crystal, symmetry, case, method, remark, result
MnFe5Si3, P-31m, (0001) face, ML-RPBE, -, adsorption energy of H by RPBE -0.3 eV
Zr, P6_3/mmc, Ca in dilute solid solution, ML-DFT (r2SCAN), -, heat of solution from its element 1.1 eV
Nb2IrB2, Immm, (001) face, ML-DFT (r2SCAN), -, surface energy 3.2 J/m2
LuOI, P4/nmm, -, ML-hybrid DFT (HSE06), -, electronic permittivity 4.4
I4/mmm Ba2ZrO4(001) on Cmc21 Al4CO4(010), -, -, ML-r²SCAN+rVV10 with HSE06 band edges, -, valence offset (film less substrate) 1.5 eV
Ca2TiO4, Pnma, interstitial O, ML-r²SCAN with HSE06 band edges, further charges may be stable, transition level above valence band (0/-1) 2.9 eV
MnOSe, Pnma, -, ML-DFT (r2SCAN), -, mean lattice thermal conductivity with one isotope of each element at 300 K by the Boltzmann equation in r2SCAN 31 W/(m K)
BaSrCaH6O6, P2, -, ML-hybrid DFT (HSE06), -, electronic permittivity 2.8